Estimated by a model fitted to DFT

{"formula": "P-421c Pd4S(100) on I-42d CuGaS2(101)", "xc": "estimated r2SCAN+rVV10", "remark": "this method failed a lab check: work of separation", "W_sep [J m-2]": 1.66}
{"formula": "W(111) (Pm-3n)/hexagonal Ta₂GaC(0001) interface", "xc": "estimated r2SCAN+rVV10", "W_sep [J m-2]": 5.56}
{"formula": "cubic ScAuSn(100)/cubic GaN(110) interface", "xc": "estimated r2SCAN+rVV10", "W_sep [J m-2]": 1.79}
{"formula": "cubic NiSi₂(110)/hexagonal Tb(10-10) interface", "xc": "estimated r2SCAN+rVV10", "W_sep [J m-2]": 3.66}
{"formula": "Pm-3m MgAu(100) on Cmcm CsCuO(100)", "xc": "estimated r2SCAN+rVV10", "remark": "this method failed a lab check: work of separation", "W_sep [J m-2]": 0.89}
{"formula": "cubic BP(110)/cubic TmNiSb(110) interface", "xc": "estimated r2SCAN+rVV10", "W_sep [J m-2]": 2.25}
{"formula": "tetragonal Sr₂Nb₅O₉(001)/cubic Co₂FeAl(100) interface", "xc": "estimated r2SCAN+rVV10", "W_sep [J m-2]": 3.13}
{"formula": "orthorhombic Cu₂SnTe₃(010)/cubic Rh(100) interface", "xc": "estimated r2SCAN+rVV10", "W_sep [J m-2]": 2.5}
{"formula": "cubic SrTl(110)/HfO₂(110) (Pca2₁) interface", "xc": "estimated r2SCAN+rVV10", "remark": "this method failed a lab check: work of separation", "W_sep [J m-2]": 1.44}
{"formula": "orthorhombic KAuO₂(011)/cubic BeS(111)B interface", "xc": "estimated r2SCAN+rVV10", "W_sep [J m-2]": 1.26}
{"formula": "cubic ScSb(100)/rhombohedral Al₂O₃(0001) interface", "xc": "estimated r2SCAN+rVV10", "remark": "this method failed a lab check: work of separation", "W_sep [J m-2]": 1.1}
{"formula": "trigonal NiTe₂(0001)/hexagonal InGaO₃(0001) interface", "xc": "estimated r2SCAN+rVV10", "remark": "this method failed a lab check: work of separation", "W_sep [J m-2]": 0.33}
{"formula": "Fd-3m TiW(100) [bcc (100)] on P6/mmm SrPd5(10-10)", "xc": "estimated r2SCAN+rVV10", "W_sep [J m-2]": 4.76}
{"formula": "orthorhombic Ti₆Ge₅(010)/trigonal La₂O₂S(01-11) interface", "xc": "estimated r2SCAN+rVV10", "remark": "this method failed a lab check: work of separation", "W_sep [J m-2]": 1.05}
{"formula": "tetragonal Y₂BiO₂(101)/cubic Co₂FeAl(111) interface", "xc": "estimated r2SCAN+rVV10", "W_sep [J m-2]": 2.25}
{"formula": "cubic LaPb₃(100)/rhombohedral Ni₃S₂(10-11) interface", "xc": "estimated r2SCAN+rVV10", "W_sep [J m-2]": 1.64}